rubidium yttrium hafnium oxide RbYHf₂O₆ (space group P2/m, #10) by ML-r2SCAN → valence-band hole effective mass 3.1 m_e
Sn8Ge7WF48 (space group Fmmm) by ML-r2SCAN → valence-band hole effective mass 12 m_e
lead pyrotantalate (Pb₂Ta₂O₇) (space group Fd3̄m, #227) by ML-r2SCAN → valence-band hole effective mass 1.8 m_e
francium zinc arsenide FrZn₄As₃ (space group P4/mmm, #123) by ML-r2SCAN → valence-band hole effective mass 0.6 m_e
ordered GeTe₀.₂₅S₀.₇₅ (space group Pm, #6) by ML-r2SCAN+rVV10 → valence-band hole effective mass 0.4 m_e
Na2PbGeSe4 (space group P2) by ML-r2SCAN+rVV10 → valence-band hole effective mass 0.8 m_e
BaCuSbS2F2 (space group P4/nmm) by ML-r2SCAN → valence-band hole effective mass 1.3 m_e
Li2InTiO3N (space group Pmn21) by an ML model of a calculation of effective masses (r2SCAN on HSE06's structure, without spin-orbit coupling) → avg. mh* 2.2 m_e
C3H7NO5 (space group P21/c) by ML-r2SCAN+rVV10 → valence-band hole effective mass 9 m_e
barium beryllium telluride Ba₂BeTe₃ (space group Pnma, #62) by ML-r2SCAN → valence-band hole effective mass 0.7 m_e
KFrGeSeS2 (space group P-1) by ML-r2SCAN+rVV10 → valence-band hole effective mass 2.9 m_e
C₉H₂₀Cl₂O₄Si (space group P1̄, #2) by ML-r2SCAN+rVV10 → valence-band hole effective mass 15 m_e